amorphous SiO2/HfO2 gate stack with 75% Ac–25% Nb oxide dipole layer by ML-r2SCAN (remark: a learned potential made the glass; this method failed a lab check; the HfO2 is largely crystalline) → threshold voltage shift ΔV_th -0.502 V
amorphous Sb oxynitride with 28% N by an ML model of a learned potential → mass density (ρ) 5.08 g/cm³
C13H11NO in P-1 by ML-HSE06 → predicted energy band gap 3.46 eV
Ir in Fm-3m, Zn in dilute solid solution by ML-r2SCAN → impurity solution energy relative to its pure element -0.20 eV
Nb2C in P-3m1 by ML-r2SCAN+rVV10 → bulk modulus K 233 GPa
Ta3Co3Sr in Fd-3m, (Co_Ta + Ta_Co) defect complex, charge: 0 by ML-r2SCAN → E_f (close antisite pair) 1.29 eV
MoSeCl3 in C2/c by ML-r2SCAN+U+rVV10 → G 8.8 GPa
AgZnSb in Aem2 by ML-PBEsol → ΔE_f 0.02 eV/atom
La2AlSb4 in P-4m2 by ML-r2SCAN+rVV10 → bulk modulus K 61 GPa
iron diarsenide (010)/silver hexafluorotantalate (001) heterostructure by ML-r2SCAN+rVV10 with HSE06 band edges → valence band offset (FeAs2 relative to AgTaF6) 1.84 eV
AlB3O6 in P21/c by ML-HSE06 → predicted energy band gap 7.35 eV
GaAu on amorphous HfSiO4 by ML-r2SCAN (remark: a learned potential made the glass) → ideal work of separation with unrelaxed surfaces 0.45 J m-2
NaAl7Ge in P4/nmm by ML-r2SCAN+rVV10 → ΔE_f 0.01 eV/atom
Cu(001) on Cu2O(111) (cuprite structure) by ML-r2SCAN+rVV10 with HSE06 band edges → n-type Schottky barrier height 0.96 eV
Y2Mg3Ga4Co2 in Fmmm by ML-r2SCAN → ħω_p 2.66 eV
Ta8O in P42/mnm by ML-r2SCAN, quasi-harmonic to first order → r2SCAN-calculated average linear thermal expansivity at T = 300 K 5.8 ×10⁻⁶ K⁻¹
K2CeBiTe4 in P2/m, (101) slab by an ML model of the study of adsorption in HSE06 (starting from r2SCAN+rVV10's structures) → S adsorption energy (HSE06) -0.17 eV
NaSc3O8 in Cmmm, (010) surface by ML-r2SCAN+rVV10 → ionisation energy 5.31 eV
CaCd2Sb2(0001)/germanium(111) interface by ML-r2SCAN+rVV10 (remark: this method failed a lab check) → work of separation 1.23 J m-2
Y2AgZn16 in R3m, (10-11) slab by ML-r2SCAN → surface energy γ 1.22 J m-2
Sc2MnAlBi in P1 by ML-r2SCAN+rVV10 → ΔE_f -0.46 eV/atom
ScTi6N9 in R-3, (2-1-16) slab by ML-PBEsol → ionisation energy 5.07 eV
CaY2NiIr2 in R-3m by ML-r2SCAN → ħω_p 3.18 eV
amorphous As36Si9S29Te26 by ML-r2SCAN+D3 (remark: a learned potential made the glass) → predicted band gap (tail states excluded) 1.49 eV